Estimates, from a fitted model

# ML-estimated atomic volume [Å³]; ML-estimated formation enthalpy [eV/at.]; ML-estimated thermal conductivity [W m⁻¹ K⁻¹]; ML-estimated melting point [K]
CoHo2SrO5 13.05 -3.14 2.00 2170
NdBiBaS4 26.3 -1.67 0.70 1522
Ce5Rh2In4 26.1 -0.70 1.68 1322
NaGaRh4O8 10.95 -1.29 6.5 1709
TbBa5B3Cd2O13 14.91 -2.89 1.42 1727
NbZnTe2 24.0 -0.54 2.10 1385
Rh2Br6Se9 27.5 -0.32 1.14 585
SAsBr5 32.3 -0.29 0.70 357
Ru0.98Rh0.02S1.97 14.60 -0.70 18.2 1893
ScFeCl4 23.9 -1.84 1.96 896
Zr4Ga2O 17.46 -1.30 7.5 1888
BiEuLaSrO6 15.25 -2.87 1.84 1954
Tb7Mo6 22.8 0.03 11.7 1469
CsAuC2F8 16.45 -1.88 0.82 414
Zr9Ca2O3 18.98 -1.40 9.9 1882
TmSbCo 19.69 -0.74 2.38 1701